Estimates from a network trained on simulations for known or invented materials (not calculations)

According to ML-r2SCAN+rVV10, HfP2O6F2 (P-3m1, no. 164) has a mean vibrational frequency of 486 cm^-1. According to ML-r2SCAN+U, AlPO3 (R-3) has a mean vibrational frequency of 504 cm^-1. At the ML-r2SCAN+rVV10 level, CdC4As2H4Cl2 (P1, no. 1) shows a mean vibrational frequency of 771 cm^-1. At the ML-r2SCAN+rVV10 level, Cd3ZnSe4 (P-43m, no. 215) shows a mean vibrational frequency of 130 cm^-1. According to ML-r²SCAN, LiTiP7Pd2O23 (P21/c, no. 14) has a mean vibrational frequency of 515 cm^-1. At the ML-r²SCAN level, RuTeS (P213, no. 198) shows a mean vibrational frequency of 225 cm^-1. According to ML-r2SCAN+U, Mg3Se4O10Cl2 (C2/m, no. 12) has a mean vibrational frequency of 350 cm^-1. According to ML-r²SCAN, V3Fe5Zn2 (R-3m, no. 166) has a mean vibrational frequency of 202 cm^-1. According to ML-r2SCAN+rVV10, Rb2PbHo2Te6 (C2/m, no. 12) has a mean vibrational frequency of 84 cm^-1. According to ML-r²SCAN, Nb3Cu8Pt4 (I4/m, no. 87) has a mean vibrational frequency of 158 cm^-1. At the ML-r²SCAN level, CsNi4O3N2H4I (P-1, no. 2) shows a mean vibrational frequency of 684 cm^-1. At the ML-r²SCAN level, Ag2WO4 (Fd-3m, no. 227) shows a mean vibrational frequency of 289 cm^-1.